| compound | functional | remark | ΦBp [eV] |
|---|---|---|---|
| Pd₂Ga contact on AlN(0001) | ML-r2SCAN with HSE06 band edges | this method failed a lab check | 3.02 |
| EuSi₂ contact on Si(111) | ML-r2SCAN with HSE06 band edges | this method failed a lab check | 0.58 |